crystal & space group & theory & crystal binding energy relative to isolated atoms [eV per atom] \\
\hline
AsNTe & P-62m & ML-r2SCAN+rVV10 & 3.1 \\
Mn4Ni5Zn & P4/mmm & ML-r2SCAN & 4.0 \\
Ba$_2$Au$_7$Ga$_{12}$ & P-6 & ML-r2SCAN & 3.3 \\
Cs4Mg3F10 & I4/mmm & ML-r2SCAN & 4.4 \\
Ti$_2$FeRu & Fm-3m & ML-r2SCAN & 5.6 \\
LaHg2Ir & R3m & ML-r2SCAN & 3.4 \\
Hf$_6$ScNbSiGe & Cm & ML-r2SCAN & 6.1 \\
Y$_2$AgZn$_4$Ga$_3$ & P-4m2 & ML-r2SCAN & 3.0 \\
HoAlCr$_4$ & P6/mmm & ML-r2SCAN & 3.7 \\
Fr$_5$As$_6$H$_5$C$_6$F$_2$ & Pmn2$_1$ & ML-r2SCAN+rVV10 & 4.0 \\
MnSbSn & Cmcm & ML-r2SCAN & 3.0 \\
Ag$_3$ZnRuIr$_3$Te$_{16}$ & R-3 & ML-r2SCAN+rVV10 & 3.5 \\
MgZr$_4$(VO$_4$)$_6$ & Pc & ML-r2SCAN & 6.4 \\
Tl$_2$GeO$_3$ & P4/n & ML-r2SCAN & 4.1 \\
CuNaSi & P6$_3$/mmc & ML-r2SCAN & 3.2 \\
Y$_4$HfRh$_5$ & P4/mmm & ML-r2SCAN & 5.9 \\
SrPdSi2 & Cmcm & ML-r2SCAN & 4.5 \\
InHf2TiN5 & P63/mmc & ML-r2SCAN & 6.2 \\
Ta4Mo7O31 & Cm & ML-r2SCAN & 6.2 \\
La4Ge3PtRh5Au & P21/c & ML-r2SCAN & 5.5 \\
B5H11 & P21/c & ML-r2SCAN+rVV10 & 3.7 \\
Ca$_5$Nb$_2$O$_{10}$ & Cmc2$_1$ & ML-r2SCAN & 6.3 \\
CoFeVO5 & Pnma & ML-r2SCAN & 5.5 \\
Hf$_2$Sc$_{35}$Sn$_7$C$_{33}$ & P-3m1 & ML-r2SCAN & 6.3 \\
Mg2SnSiAs4 & I-4 & ML-r2SCAN+rVV10 & 3.4 \\
Nb$_9$Ni$_{11}$In$_{11}$ & C2 & ML-r2SCAN & 4.5 \\
BaRaCeO$_4$ & I4/mmm & ML-r2SCAN & 6.0 \\
ZrBeSiH & P4/nmm & ML-r2SCAN & 4.5 \\
Ba$_5$Rh$_2$Ge & I4/mcm & ML-r2SCAN & 3.5 \\
Pt$_3$Al$_2$Hg$_2$In$_4$ & I4/mmm & ML-r2SCAN & 3.6 \\
CsPaCu4Br7 & F-43m & ML-r2SCAN+rVV10 & 3.6 \\
YMg2Sn6Ru6 & I-4 & ML-r2SCAN & 4.5 \\